These calculated values have been blurred a little, so none is exact.

For a fluorine–germanium defect pair (FO–GeLa) in A-lanthana, we find the approximate PBE0 binding energy (positive if they attract) (F_O(+1) + Ge_La(+1) → F_O–Ge_La(+2)) to be 0.10 eV.
For the energy relative to the main interface site (in place of Si, in the interior of Si0.75Ge0.25) of substitutional Mg on Ge or Si sites at the Si0.75Ge0.25/Si(001) interface (1.69·10¹⁴ at./cm²) (remark: the alloy is an ordered stand-in), approximate r2SCAN yields -0.08 eV.
The approximate r2SCAN prediction for the migration barrier (along [1 0 0]) of interstitial fluorine diffusion in zircon-type hafnium orthosilicate (+1 charge state) is about 1.18 eV.
Going by approximate HSE06, the binding energy (positive if they attract) (between neutral defects) for a scandium–vacancy defect pair (ScZr–VO) in m-zirconium dioxide should be about 3.51 eV.
